Neural-network predictions for real and hypothetical materials.

Crystal; Space group; System; Functional; Remark; Result
amorphous Hf₀.₅₂La₀.₄₈O₁.₇₆; -; -; ML-r2SCAN+rVV10; a learned potential made the glass; formation energy E_f -3.76 eV per atom
amorphous SiO₂/HfO₂ interface modified by an oxide layer of 50 at.% Pr and 50 at.% W on a cation basis; -; -; ML-r²SCAN; "a learned potential made the glass; this method failed a lab check; the HfO2 is largely crystalline"; ΔVt -0.383 V
TaZr on amorphous HfO2 with 7 O/nm² between them; -; -; ML-r²SCAN; "a learned potential made the glass; this method failed a lab check"; eWF 3.52 eV
FrRbRaBaSb₂(010) surface; Pmc2₁; -; ML-r²SCAN; -; valence band maximum below the vacuum level 2.11 eV
SrNiF₄; Cmc2₁; -; ML-r2SCAN+U; -; effective mass of holes 14.2 m_e
amorphous Ga₁₃Ge₁₈Se₂₂Te₄₇; -; -; an ML model of a learned potential; -; mass per unit volume 5.05 g/cm^3
Zr3Os3GeP2; P-62m; (11-20) surface; ML-r²SCAN; -; surface energy σ 2.10 J m-2
BaGaWO₅; C2/c; -; ML-r2SCAN+U; -; shear modulus 50 GPa
cuprous oxide (111) with a Mg₂PN₃(100) overlayer; -; -; ML-r2SCAN+rVV10 with HSE06 band edges; -; ΔEv (Mg₂PN₃ relative to Cu₂O) -0.52 eV
C11H15ClN4O2; P-1; (1-12) surface; ML-r2SCAN+U+rVV10; -; valence band maximum below the vacuum level 5.67 eV
CdBeSe2; Pna21; Sc on Cd's site; ML-r2SCAN with HSE06 band edges; further charges may be stable; trap level Et − Ev (0/-) 2.96 eV
germanium(100) with a cubic cadmium sulfide (110) overlayer; -; -; ML-r2SCAN+rVV10 with HSE06 band edges; -; ΔEv (CdS relative to Ge) -1.88 eV